We used a machine-learned model to estimate what the named method would give for every value below; these are not calculations or measurements. Some random noise has been added.

The predicted segregation energy per dopant atom for the ZrGe₂/SiGe (100) heterointerface hosting tantalum at an interstitial site (remark: an idealized interface), using ML-predicted DFT (r2SCAN), is -1.80 eV.
With the ML-predicted DFT (r2SCAN) functional, the dopant segregation energy (positive if the dopant prefers the semiconductor interior to every interface site) for interstitial scandium at the buried interface of Ta (bcc)-covered Si (110) (remark: an idealized interface) works out to -2.2 eV.
In the case of an extra scandium atom between lattice sites located at the Si (100)/Li (bcc) boundary (remark: an idealized interface), the interface segregation energy (lowest-energy interface site minus semiconductor bulk site) from ML-predicted DFT (r2SCAN) is -1.0 eV.
Note that the ML-predicted DFT (r2SCAN) energy of segregation (dopant at the optimal interface site minus dopant in the semiconductor) for aluminum at a site normally held by Si at the interface of Si (100) with an overlayer of Zr₅Ge₃ (remark: an idealized interface) is -2.11 eV.
Modelling the Cr₃Ga (relaxed from COD 1524415)/Si (111) heterointerface hosting the sodium interstitial (remark: an idealized interface) with ML-predicted DFT (r2SCAN), one finds that the interface segregation energy (lowest-energy interface site minus semiconductor bulk site) is about -0.2 eV.
The ML-predicted DFT (r2SCAN) dopant segregation energy (positive if the dopant prefers the semiconductor interior to every interface site) for the In_Si substitutional defect at the interface of V₃Ge on Si (111) (remark: an idealized interface) is -1.4 eV.
The ML-predicted DFT (r2SCAN) value of the segregation energy (negative when the best interface site is more stable than a site inside the semiconductor) for aluminum on the Si sublattice placed at the Be₅Au (relaxed from COD 1510596)-on-Si (100) interface (remark: an idealized interface) is -1.64 eV.
In the ML-predicted DFT (r2SCAN) description of the W_i defect sitting between the TiN (rock salt) film and the Si (111) surface (remark: an idealized interface), the segregation energy (energy change on moving the dopant from inside the semiconductor to its most stable interface site) is about -2.3 eV.
ML-predicted DFT (r2SCAN) | gallium substituting for Si placed at the ZrGe-on-Si (100) interface (remark: an idealized interface) | interface segregation energy | -1.0 eV
What does ML-predicted DFT (r2SCAN) give for the interface segregation energy of the titanium interstitial at the interface of SiGe (100) with an overlayer of a-Ti₀.₈Si₀.₂O₂ (remark: an idealized interface; a learned potential made the glass)? -3.89 eV.
